Estimates for ideal, clean interfaces

I4/mcm Mo5Si3(110) on Fm-3m Co(110) | ML-predicted r²SCAN+rVV10 | work of separation per unit area 4.9 J/m2
cubic Ta$_{3}$Al$_{2}$C(100) on trigonal CdAs$_{2}$O$_{6}$(10-12) | ML-predicted r²SCAN+rVV10 (remark: this method failed a lab check: work of separation) | work of separation per unit area 3 J/m2
cubic ScNi$_{2}$(110) on cubic SrTl(100) | ML-predicted r²SCAN+rVV10 | work of separation per unit area 2.6 J/m2
rhombohedral Ti$_{5}$Al$_{2}$C$_{3}$(0001) on tetragonal CdAs$_{2}$(100) | ML-predicted r²SCAN+rVV10 (remark: this method failed a lab check: work of separation) | work of separation per unit area 3.2 J/m2
hexagonal Nb$_{2}$AlC(0001) on hexagonal Ho(10-11) | ML-predicted r²SCAN+rVV10 | work of separation per unit area 3.4 J/m2
cubic Ac(100) on cubic Fe$_{3}$O$_{4}$(100) | ML-predicted r²SCAN+rVV10 | work of separation per unit area 2.3 J/m2
cubic Co(111) on hexagonal WSe$_{2}$(0001) | ML-predicted r²SCAN+rVV10 (remark: this method failed a lab check: work of separation) | work of separation per unit area 0.9 J/m2
cubic PtP$_{2}$(110) on monoclinic ZnV$_{2}$O$_{6}$(201) | ML-predicted r²SCAN+rVV10 | work of separation per unit area 0.8 J/m2